Machine-learning estimates, not calculations

ML-predicted HSE06 gives a complex of a Sn_Al substitution and a Cu_i interstitial in α-Al2O3 (remark: shallow levels aren't counted) a +4/+3 level relative to the VBM of 0.29 eV. ML-predicted HSE06 gives Y replacing a Zr atom beside Ba in place of one Hf atom in HfZrO4 in Pc (an ordered alloy) (remark: shallow levels aren't counted) a depth of the +2/+1 level below the CBM of 5.07 eV. ML-predicted HSE06 predicts that a single Cd atom replacing Te next to the Ti-on-Cd substitution in sphalerite-type CdTe has a binding energy for E_F pinned at mid-gap of 0.44 eV. ML-HSE06 gives a Li_i interstitial beside a N atom occupying a Ge site in germanium a binding energy (Fermi level at the valence band's top) of 0.3 eV. ML-estimated HSE06 predicts that a Mn atom at an interstitial site paired with an extra, interstitial Ni atom in zinc-blende ZnSe in F-43m has a binding energy (positive if they attract) (Fermi level at the valence band's top) of -0.98 eV. ML-predicted HSE06 gives O at a N site next to substitutional W on the Si sublattice in sinoite (Si2N2O) a neutral complex dissociation energy of 1.8 eV. ML-estimated r2SCAN predicts that interstitially diffusing Cr carrying total charge +2 in ZrO2 in P21/c (monoclinic) has an activation energy for migration of 2.66 eV. ML-predicted HSE06 gives F at a site normally held by C with an interstitial C atom as its nearest neighbour in diamond (C) (remark: shallow levels aren't counted) a transition level for +2/+1 relative to the VBM of 0.07 eV. estimated HSE06 predicts that a complex of a chlorine atom occupying an oxygen site and a W_In substitution in bixbyite In2O3 in Ia-3 (remark: shallow levels aren't counted) has a ε(+4/+3) above the valence band maximum of 2.27 eV. surrogate r2SCAN gives Li on the Ga site paired with a Ga vacancy with charge +1 in GaSb in F-43m (zinc-blende) a migration barrier of 1.29 eV. surrogate HSE06 predicts that a N atom occupying a C site paired with Te replacing a Si atom in 4H-SiC has a reaction energy gain for N_C(+1) + Te_Si(0) + 2 e⁻ → N_C–Te_Si(-1) of 1.51 eV. surrogate HSE06 gives a complex of substitutional Zr on the Hf site and a single Li atom replacing Hf at nearest-neighbour separation in monoclinic HfO2 in P21/c a fixed-charge binding energy for Li_Hf(+1) + Zr_Hf(0) → Li_Hf–Zr_Hf(+1) of 0.01 eV.